Estimated by a model fitted to DFT

{"formula": "Mo3Al2C(110) (P4132) deposited on Co2FeAl(110) (Fm-3m)", "xc": "surrogate r²SCAN+rVV10", "work of separation [J/m²]": 3.79}